ML estimates for possibly hypothetical materials (not simulated directly)

With ML-r²SCAN+rVV10 shifted to the HSE06 gap, we obtain for CuZrBr6 [C2/m] a birefringence at long wavelengths of 0.30. Calculations on Ba2Ca2Sb2O [P63/mmc] with ML-r²SCAN shifted to the HSE06 gap yield a birefringence at long wavelengths of 0.155.